Estimated by a model fitted to DFT

Compound  Symmetry  System  Functional  Remark  Transition level ε(0/−2) measured from the VBM [eV]
monoclinic ZrO2  P21/c  Sr on Zr's site next to a vacancy of Zr  estimated HSE06 hybrid DFT  shallow levels aren't counted  1.56